Machine-learning estimates, not calculations

| crystal | method | remark | result |
|---|---|---|---|
| orthorhombic Ti₃B₄(001) covered by hexagonal hafnium(101̄0) | surrogate r²SCAN+rVV10 | - | work of separation per unit area 3.53 J/m^2 |
| Fdd2 Y3Ge5(001) on Pm-3m MgAu(111) | surrogate r²SCAN+rVV10 | - | work of separation per unit area 1.69 J/m^2 |
| rhombohedral zinc metatitanate (0001) covered by trigonal silicon ditelluride (0001) | surrogate r²SCAN+rVV10 | this method failed a lab check: work of separation | work of separation per unit area 0.44 J/m^2 |
| orthorhombic platinum silicide (011) covered by tetragonal Nb₂₁S₈(100) | surrogate r²SCAN+rVV10 | - | work of separation per unit area 2.99 J/m^2 |
| tetragonal barium titanate (100) covered by cubic rhodium silicide (100) | surrogate r²SCAN+rVV10 | this method failed a lab check: work of separation | work of separation per unit area 1.56 J/m^2 |
| rutile iridium oxide (100) covered by orthorhombic divanadium carbide (110) | surrogate r²SCAN+rVV10 | - | work of separation per unit area 5.95 J/m^2 |
| monoclinic zinc metasilicate (100) covered by monoclinic tantalum diantimonide (101̄) | surrogate r²SCAN+rVV10 | this method failed a lab check: work of separation | work of separation per unit area 0.53 J/m^2 |
| trigonal beryllium fluoride (101̄0) covered by tetragonal zinc cyanamide (110) | surrogate r²SCAN+rVV10 | - | work of separation per unit area 0.77 J/m^2 |
| Fm-3m NaCl(100) on P-31m SrSb2O6(10-12) | surrogate r²SCAN+rVV10 | - | work of separation per unit area 0.5 J/m^2 |
| B₂₇-TiB(101) covered by hexagonal titanium diboride (0001) | surrogate r²SCAN+rVV10 | - | work of separation per unit area 6.69 J/m^2 |
| Fd-3m SrPd2(110) on P21/c SrNb2O6(010) | surrogate r²SCAN+rVV10 | this method failed a lab check: work of separation | work of separation per unit area 1.2 J/m^2 |
| I-4 Ni3P(100) on C2/m CuAl(001) | surrogate r²SCAN+rVV10 | - | work of separation per unit area 3.37 J/m^2 |
| tetragonal zirconia(001) covered by tetragonal Ti₅Te₄(110) | surrogate r²SCAN+rVV10 | this method failed a lab check: work of separation | work of separation per unit area 1.02 J/m^2 |
| Pm-3m YbHg(100) on Cmcm Nb2B3(010) | surrogate r²SCAN+rVV10 | - | work of separation per unit area 2.67 J/m^2 |
| Pnnm PtGe2(110) on Fm-3m HoAs(100) | surrogate r²SCAN+rVV10 | - | work of separation per unit area 1.26 J/m^2 |
| hexagonal thulium(0001) covered by orthorhombic dicobalt silicide (001) | surrogate r²SCAN+rVV10 | - | work of separation per unit area 4.03 J/m^2 |
| Cr(110) on ZnF2(110) (rutile structure) | surrogate r²SCAN+rVV10 | this method failed a lab check: a work of adhesion's change between two substrates | interface separation energy 1.17 J/m^2 |
| Co(0001) on PdSi(111) (MnP structure) | surrogate r²SCAN+rVV10 | this method has passed no lab check, and failed one on pairs that react | interface separation energy 3.41 J/m^2 |
| Fm-3m LaH2(111) on Cmcm YGe(010) | surrogate r²SCAN+rVV10 | - | work of separation per unit area 1.63 J/m^2 |
| cubic niobium carbide (100) covered by rock-salt gadolinium antimonide (100) | surrogate r²SCAN+rVV10 | - | work of separation per unit area 1.66 J/m^2 |
| perovskite lanthanum lutetium oxide (100) covered by perovskite Ti₃AlN(110) | surrogate r²SCAN+rVV10 | this method failed a lab check: work of separation | work of separation per unit area 2.39 J/m^2 |
| I-42d ZnSiAs2(110) on Pbca ZnAs(010) | surrogate r²SCAN+rVV10 | - | work of separation per unit area 1.1 J/m^2 |
| Pm-3m Cu3Au(110) on I4/mcm CoSn2(100) | surrogate r²SCAN+rVV10 | - | work of separation per unit area 2.16 J/m^2 |
| cubic Co₂MnSi(211) covered by tetragonal Mn₂Au(110) | surrogate r²SCAN+rVV10 | - | work of separation per unit area 3.34 J/m^2 |